Estimated by a model fitted to DFT

compound & functional & remark & interfacial work of separation [J m⁻²] \\
\hline
Li2S(110)/cubic SrZrO3(100) & ML-estimated r2SCAN+rVV10 & - & 0.93 \\
Ibam V6Si5(011) on R-3m Ba3As2O8(01-12) & ML-estimated r2SCAN+rVV10 & this method failed a lab check: work of separation & 1.02 \\
Yb(100)/Na(110) & ML-estimated r2SCAN+rVV10 & - & 0.83 \\
Fd-3m LaNi2(110) on R-3m RbSmSe2(10-14) & ML-estimated r2SCAN+rVV10 & this method failed a lab check: work of separation & 1.12 \\
V(110)–CuAl2-structured Ni2B(101) interface & ML-estimated r2SCAN+rVV10 & this method has passed no lab check, and failed one on pairs that react & 5.28 \\
Fd-3m YRh2(110) on I-4 Ni3P(100) & ML-estimated r2SCAN+rVV10 & - & 3.57 \\
TiSb2(112)/InPS4(100) & ML-estimated r2SCAN+rVV10 & this method failed a lab check: work of separation & 1.09 \\
Al(111) on In2O3(110) (bixbyite structure) & ML-estimated r2SCAN+rVV10 & this method failed a lab check: a work of adhesion's change between two substrates & 1.97 \\
TaP(001)/Cu3Al(001) & ML-estimated r2SCAN+rVV10 & - & 4.2 \\
Ta3AlC2(0001)/LaSeF(10-12) & ML-estimated r2SCAN+rVV10 & this method failed a lab check: work of separation & 1.89 \\
P213 PdGa(110) on Pca21 ZrO2(100) & ML-estimated r2SCAN+rVV10 & this method failed a lab check: work of separation & 0.98 \\
I4/mcm Ta2Si(112) on R-3m LiRhO2(0001) & ML-estimated r2SCAN+rVV10 & this method failed a lab check: work of separation & 2.02 \\
NbPd3(101)/V(110) & ML-estimated r2SCAN+rVV10 & - & 4.48 \\
TlBr(110)/ZnCr2O4(100) & ML-estimated r2SCAN+rVV10 & - & 0.99 \\
FePt(001)/CaSe(100) & ML-estimated r2SCAN+rVV10 & this method failed a lab check: work of separation & 1.3 \\
Ca(001)–delafossite-structured PdCoO2(01−12) interface & ML-estimated r2SCAN+rVV10 & this method has passed no lab check, and failed one on pairs that react & 2.54 \\
Ti3AlC(100)/Yb(110) & ML-estimated r2SCAN+rVV10 & - & 1.73 \\
Cmcm SrSn(010) on I4/mmm ZrH2(101) & ML-estimated r2SCAN+rVV10 & - & 0.84 \\
Ir(100)/Ba4Sb2O(101) & ML-estimated r2SCAN+rVV10 & this method failed a lab check: work of separation & 2.23 \\
Ni2Si(001)/Sr4As2O(001) & ML-estimated r2SCAN+rVV10 & this method failed a lab check: work of separation & 1.83 \\
YZn(111)/Ta5Si3(110) & ML-estimated r2SCAN+rVV10 & - & 3.32 \\
Ru(10-10)/Ta2GaC(0001) & ML-estimated r2SCAN+rVV10 & - & 6.31 \\
CsN3(110)/AgLaOS(102) & ML-estimated r2SCAN+rVV10 & - & 0.23 \\
CoSi2(110)/Zn2V2O7(021) & ML-estimated r2SCAN+rVV10 & this method failed a lab check: work of separation & 1.31 \\